{"compound": "Bi2FeS4", "space_group": "#92", "system": "(110) facet, from the bulk band edges", "method": "ML-DFT-HSE06", "IP [eV]": 5.26}
{"compound": "largely disordered IrSr on amorphous HfO2 with 2 O/nm² between them", "method": "ML-DFT-r2SCAN", "remark": "a learned potential made the glass", "rigid work of separation [J/m²]": 3.26}